Estimates, from a fitted model

# ML-estimated band-gap energy [eV]; ML-estimated bulk modulus B [GPa]; ML-estimated volume per atom [Å³ per atom]; ML-estimated formation enthalpy [eV/atom]; ML-estimated static dielectric constant
BeSnAs2 1.20, 70, 21.8, -0.19, 12.9
Ba0.95Cu0.05O0.98 3.28, 73, 20.9, -2.8, 38.5
SnSeO 1.49, 55, 19.55, -1.1, 16.0
InC3S6 2.62, 13, 21.9, 0.00, 7.9
K2In2.7Al0.3CuSe6 1.69, 27, 28.8, -0.9, 9.8
GeClO 4.45, 16, 21.3, -1.4, 8.2
Rb2Zr2V4Zn3O18 2.93, 62, 15.21, -2.6, 10.9
Cs3K6Sb3O11 3.93, 34, 20.5, -1.9, 8.0